## Zr2RhFeLi2O8 (P-1)
ML-r2SCAN results
predicted band gap: 1.2 eV

## W2Re3InTa14Y2 (P6_3/mmc)
ML-r2SCAN results
predicted band gap: 0.0 eV

## Ag5Li2Na5S6 (C2/m)
ML-r2SCAN results
predicted band gap: 1.3 eV

## C17H12ClF5P2 (P1)
ML-r2SCAN+rVV10 results
predicted band gap: 3.8 eV

## C12H18AgN5O3S (Pmn2_1)
ML-r2SCAN+rVV10 results
predicted band gap: 3.4 eV

## Ti7K33IO34 (P2_12_12_1)
ML-r2SCAN results
predicted band gap: 2.4 eV

## KHF (P2_13)
ML-r2SCAN results
predicted band gap: 6.6 eV

## CaZn3Ga (I4mm)
ML-r2SCAN results
predicted band gap: 0.0 eV

## Mg2Cd2OF6 (Fd-3m)
ML-r2SCAN+rVV10 results
predicted band gap: 2.9 eV

## Ba3O2Cl (C2/m)
ML-r2SCAN results
predicted band gap: 0.0 eV

## CaSnO3 (I4/mcm)
ML-r2SCAN results
predicted band gap: 3.0 eV

## MgZr2O2(VO4)2 (P21/c)
ML-r2SCAN results
predicted band gap: 3.3 eV